Surrogate-model predictions

According to surrogate HSE06, In on Hf's site next to Ni on Hf's site in monoclinic HfO2 (P21/c) (remark: shallow levels aren't counted) has a (2-/3-) defect level above the top of the valence band of 1.94 eV.
According to ML-predicted HSE06, a nearest-neighbor Ge_{Zr}–Li_{i} pair in monoclinic ZrO2 (remark: shallow levels aren't counted) has a (+/-) defect level above the top of the valence band of 3.55 eV.